Estimated by a model fitted to DFT

Be on Si's site next to S on O's site in α-quartz SiO2 was studied in estimated HSE06 (remark: shallow levels aren't counted), where its thermodynamic charge transition level (-1/-2) from the valence band equals 4.65 eV.

Within estimated HSE06, the La_Al-Sb_Al complex in α-Al2O3 (remark: shallow levels aren't counted) is found to have a +2/0 ionization level above the VBM of 4.61 eV.

Within ML-HSE06, Mg substituting for Hf adjacent to one Ni atom in an interstitial position in monoclinic HfO2 (remark: shallow levels aren't counted) is found to have a (+2/+1) level measured from the valence band maximum of 0.21 eV.

Within ML-HSE06, Ba on Al's site next to Ca on Al's site in wurtzite AlN (remark: shallow levels aren't counted) is found to have a location of ε(+1/0) above the valence band edge of 0.95 eV.

Within surrogate HSE06, the Si_O substitutional defect paired with one N atom in place of a host O atom at nearest-neighbour distance in monoclinic ZrO2 (P21/c) (remark: shallow levels aren't counted) is found to have a location of ε(-1/-3) above the valence band edge of 3.96 eV.

Sulfur substituting for oxygen beside substitutional magnesium on the indium sublattice in bixbyite In2O3 (Ia-3) was studied in ML-HSE06 (remark: shallow levels aren't counted), where its location of ε(+1/-1) above the valence band edge equals 2.14 eV.

Within surrogate HSE06 hybrid DFT, Sn on Si's site next to interstitial vanadium (V, which isn't a vacancy) in diamond cubic Si (Fd-3m) (remark: shallow levels aren't counted) is found to have a charge-state transition level (2+/+) referenced to the VBM of 0.4 eV.